Estimates, from a fitted model

Columns: ML-estimated Poisson's ratio; ML-estimated Debye temperature [kelvins]; ML-estimated mean atomic volume [Å³]; ML-estimated enthalpy of formation ΔH_f [eV/atom]
GeMo2Si (space group P63/mmc): 0.29 434 14.68 -0.26
Hf3 N1 Zn1: 0.25 324 16.38 -0.95
Ti3Al2Cd3O12: 0.32 514 11.09 -2.75
ordered Ge0.125Si0.875: 0.23 553 20.3 -0.05
selenium disulfide: 0.27 164 25.9 0.00
ZrNb0.02Ta1.98: 0.38 183 20.0 -0.05
Al2 Er2 O7 Sr1: 0.24 583 11.13 -3.66
Ti0.95Mn0.05O0.96 (space group No. 225): 0.28 597 10.45 -2.73
Ag1 Er1 S2 (space group No. 62): 0.34 221 22.3 -1.52
Al1 Cu2 Fe1: 0.32 371 12.45 -0.13
B4 N1 (space group No. 166): 0.16 1413 7.19 -0.45
Co0.637Ir0.273Se2: 0.28 294 17.65 -0.42
As2 Ho1 Na3: 0.21 285 23.2 -0.87
Ge3 H5 (space group No. 140): 0.21 269 14.39 0.17
Cu4 Gd2 Ho3 In2: 0.31 218 22.0 -0.44
As2 Mn1: 0.22 352 17.56 -0.27
Eu1 S4 Si1 Zn1: 0.28 283 22.5 -1.44
MnSiGa2: 0.24 423 15.25 -0.23
P4 Rh2 Sc1: 0.28 428 15.33 -0.90
Cu0.8Ni0.2: 0.33 361 11.55 0.00
Mg2BeN2: 0.23 770 10.49 -1.01
Co1.44Ni1.56O4: 0.33 449 9.47 -1.30
Ba0.92Ni4Sn9.5Sb2.5: 0.28 253 22.6 -0.32
Mo5 O3: 0.34 427 11.99 -0.92